Surrogate-model predictions

Compound	Symmetry	Theory	Remark	Result
Sr2YSbO6	Fm-3m	ML-DD-RSH-CAM with spin-orbit coupling	-	predicted bandgap 7.24 eV
a-Si-Ge-B-La-O (cation ratio Si:Ge:B:La = 46:30:13:11)	-	ML-r2SCAN+rVV10	a learned potential made the glass	density ρ 3.19 g/cm3